| compound | symmetry | case | method | remark | result |
|---|---|---|---|---|---|
| BaSb4 | C2/m, monoclinic | - | ML-r2SCAN meta-GGA | - | energy of formation including the spin-orbit interaction -0.5 eV per atom |
| Rb2PdH4 | P42/mnm, tetragonal | - | ML-r2SCAN shifted to the HSE06 gap | - | limiting efficiency of a 0.5-micrometre-thick solar cell based on the direct absorption spectrum 0 % |
| P-62m TaN(10-11) on P6222 NbGe2(0001) | - | - | ML-r2SCAN+rVV10 | - | contact potential difference Φ(film) − Φ(substrate) -0.2 eV |
| Al3Sc(111) on HfO2(100) (polar orthorhombic hafnia structure) | - | - | ML-r2SCAN+rVV10 | this method failed a lab check | wetting angle θ 95 deg |
| Y2TiO5 | Pnma, orthorhombic | T = 300 K | ML-r2SCAN meta-GGA | - | phonon thermal conductivity parallel to c 7 W/(m·K) |
| Pt13Ni2 | P-1, triclinic | - | ML-r2SCAN meta-GGA | - | magnetic moment 0.40 μB per atom |
| Ga3TlSb4 | Cmmm, orthorhombic | - | ML-r2SCAN+rVV10 | - | E_coh (SOC) 2.7 eV per atom |
| SrCu2Al3 | P6/mmm, hexagonal | - | ML-r2SCAN+rVV10 | - | energy of formation including the spin-orbit interaction -0.3 eV per atom |